Estimates for ideal, clean interfaces

compound & method & remark & work of separation [J/m²] \\
\hline
Fm$\bar{3}$m Ir (100) with a Fd$\bar{3}$m ZrW$_{2}$ (111) overlayer & ML-estimated r2SCAN+rVV10 & - & 6.86 \\
Pm$\bar{3}$m BaSnO$_{3}$ (100) with a Pm$\bar{3}$m YB$_{6}$ (111) overlayer & ML-estimated r2SCAN+rVV10 & this method failed a lab check: work of separation & 1.85 \\
Fm$\bar{3}$m TiN (100) with a P2$_{1}$3 PtAl (100) overlayer & ML-estimated r2SCAN+rVV10 & - & 1.68 \\
Cmcm La$_{3}$TaO$_{7}$ (001) with a Pnma PdGe (011) overlayer & ML-estimated r2SCAN+rVV10 & this method failed a lab check: work of separation & 1.1 \\
Fm$\bar{3}$m Pd (100) with a P6$_{3}$/mmc NiAs (10$\bar{1}$0) overlayer & ML-estimated r2SCAN+rVV10 & - & 3.09 \\
Pnma SrHfO$_{3}$ (101) with a Pm$\bar{3}$m ThRh$_{3}$ (100) overlayer & ML-estimated r2SCAN+rVV10 & this method failed a lab check: work of separation & 2.42 \\
Pm$\bar{3}$m SrMg (110) with a Fm$\bar{3}$m NdSb (100) overlayer & ML-estimated r2SCAN+rVV10 & - & 0.92 \\
CoAl (110)/Sn-terminated SrSnO$_{3}$ (010) & ML-estimated r2SCAN+rVV10 & this method failed a lab check: a work of adhesion's change between two substrates & 2.13 \\
Fm-3m ScSe(100) on Im-3m W(110) & ML-estimated r2SCAN+rVV10 & - & 1.96 \\
Im$\bar{3}$m Ta (110) with a Pnnm CrB$_{4}$ (100) overlayer & ML-estimated r2SCAN+rVV10 & - & 7.72 \\
Cmcm TiSi$_{2}$ (010) with a Pm$\bar{3}$m TmMg (100) overlayer & ML-estimated r2SCAN+rVV10 & - & 3.27 \\
Fd$\bar{3}$m LaRh$_{2}$ (111) with a Pm$\bar{3}$m CuAu$_{3}$ (111) overlayer & ML-estimated r2SCAN+rVV10 & - & 3.12 \\